crystal  symmetry  case  functional  defect formation energy [eV]
Sr$_2$YBiO$_6$  C2/m, #12  neutral V$_\text{Y}$, under yttrium-rich conditions  ML-DFT (r2SCAN)  13.9
Hf13La2WC9N7  P4/mmm  neutral N vacancy, N-rich  ML-DFT (r2SCAN)  1.9
Cs$_3$WS$_4$  Pnma, #62  neutral V$_\text{S}$, under sulfur-rich conditions  ML-DFT (r2SCAN)  3.4
TiVGaC  P63mc  neutral C vacancy, C-rich  ML-DFT (r2SCAN)  3.1
Au2SbTe2  P-3m1  neutral Au vacancy, Au-rich  ML-DFT (r2SCAN)  0.2
Sr$_{26}$LuO$_{27}$  Fm$\bar{3}$m, #225  neutral V$_\text{Sr}$, under strontium-rich conditions  ML-DFT (r2SCAN)  0.9
ZnSc$_3$N$_2$  P6$_3$/mmc, #194  neutral V$_\text{N}$, under nitrogen-rich conditions  ML-DFT (r2SCAN)  4.6
La4FeSb2Se10  Pbcm  neutral Fe vacancy, Fe-rich  ML-DFT (r2SCAN)  0.1
Hf$_6$ONb  R$\bar{3}$, #148  neutral V$_\text{Nb}$, under niobium-rich conditions  ML-DFT (r2SCAN)  2.3
BaAgP  P6$_3$/mmc, #194  neutral V$_\text{Ba}$, under barium-rich conditions  ML-DFT (r2SCAN)  3.5
SrAl2Sb2  P2/m  neutral Sr vacancy, Sr-rich  ML-r2SCAN+rVV10  3.1
Hf$_5$Ta$_3$Mo$_4$C$_{12}$  C2/m, #12  neutral V$_\text{C}$, under carbon-rich conditions  ML-DFT (r2SCAN)  0.1
SrGa$_2$P$_4$  Fddd, #70  neutral V$_\text{P}$, under phosphorus-rich conditions  ML-DFT (r2SCAN)  2.0
NiAlO(PO$_4$)  P$\bar{1}$, #2  neutral V$_\text{O}$, under oxygen-rich conditions  ML-r2SCAN+U  5.0
V3N  I-42m  neutral V vacancy, V-rich  ML-DFT (r2SCAN)  2.5
Sr$_3$Ca$_3$Nb$_2$Si$_3$Ir  R3m, #160  neutral V$_\text{Si}$, under silicon-rich conditions  ML-DFT (r2SCAN)  3.0